Approximate values from a learned model for possibly hypothetical materials (not calculations):

Crystal  Space group  Functional  Estimated bandgap [eV]
Y2Zr5O13  #14  ML-DFT-r2SCAN  4.15
W2Mo2Mn  P4/nmm  ML-DFT-r2SCAN  0.00